Estimated by a model fitted to DFT

Calculations on vacancy-assisted diffusion of substitutional Br on O sites in wurtzite ZnO (space group P6_3mc) (q = +3) with surrogate r2SCAN yield a migration barrier of 1.61 eV.

With ML-estimated HSE06, we obtain for W replacing Ga adjacent to C replacing N in wurtzite GaN a binding energy (positive if they attract) (C_N(-1) + W_Ga(+1) → C_N–W_Ga(0)) of 1.04 eV.